Output of a DFT surrogate for known or invented materials (not calculations).

[ML-DFT-r2SCAN] NbRh6Ta5 (Immm): interband ε2 (1.25 eV) = 27.3
[ML-DFT-r2SCAN] Ti3Ru4Zn (R-3m): interband ε2 (1.25 eV) = 16.1
[ML-DFT-r2SCAN] TaCoSi2 (P42): interband ε2 (1.25 eV) = 28.2
[ML-DFT-r2SCAN] Sr2Pd4AlGe3 (P-4m2): interband ε2 (1.25 eV) = 22.4
[ML-DFT-r2SCAN] Zn3Ag2RuPt5 (F-43m): interband ε2 (1.25 eV) = 45.3
[ML-DFT-r2SCAN] Ru2CuSn (Ama2): interband ε2 (1.25 eV) = 34.4
[ML-DFT-r2SCAN] MoAuMn4 (F-43m): interband ε2 (1.25 eV) = 43.9
[ML-DFT-r2SCAN] RuCu2Zn (P4/mmm): interband ε2 (1.25 eV) = 31.8
[ML-DFT-r2SCAN] La2Pt2Si3 (Cmcm): interband ε2 (1.25 eV) = 21.9
[ML-DFT-r2SCAN] Y3Mg5Pt2Rh4Au6 (P2_1/m): interband ε2 (1.25 eV) = 30.8
[ML-DFT-r2SCAN] Cr2Ni3Ge2 (R3m): interband ε2 (1.25 eV) = 25.8
[ML-DFT-r2SCAN] Ba8Ni3Pt2 (Cmmm): interband ε2 (1.25 eV) = 19.1
[ML-DFT-r2SCAN] Sr4Cr3Al (P4/mmm): interband ε2 (1.25 eV) = 18.1
[ML-DFT-r2SCAN] Ta8In16Ag3 (Fmmm): interband ε2 (1.25 eV) = 33.3
[ML-DFT-r2SCAN] Y3Au4Sn7 (C2/m): interband ε2 (1.25 eV) = 41.7
[ML-DFT-r2SCAN] BaMg2Al6Zn12Pt12 (P4_2/mmc): interband ε2 (1.25 eV) = 33.6
[ML-DFT-r2SCAN] Mg2Ni6Sn (C2/m): interband ε2 (1.25 eV) = 31.4
[ML-DFT-r2SCAN] LaY2Au2Zn2Ge4 (Immm): interband ε2 (1.25 eV) = 19.7
[ML-DFT-r2SCAN] ZrIrCuSn (F-43m): interband ε2 (1.25 eV) = 18.7
[ML-DFT-r2SCAN] TaMnPt6 (P4/mmm): interband ε2 (1.25 eV) = 36.5
[ML-DFT-r2SCAN] BaPu2N3 (I4/mmm): interband ε2 (1.25 eV) = 6.4
[ML-DFT-r2SCAN] Sc2MgZnGa2 (P-6m2): interband ε2 (1.25 eV) = 26.5
[ML-DFT-r2SCAN] Au2HfB2 (P312): interband ε2 (1.25 eV) = 30.2
[ML-DFT-r2SCAN] CeRuGe5 (C2/m): interband ε2 (1.25 eV) = 27.6